Estimates for ideal, clean interfaces

- AgMg(110) on Ta3N5(110) (pseudobrookite structure): estimated r2SCAN+rVV10 (remark: this method failed its lab check) work of separation 1.34 J/m²
- rhombohedral LiCoO2(0001)/tetragonal CdAs2(110) junction: estimated r2SCAN+rVV10 work of separation 1.09 J/m²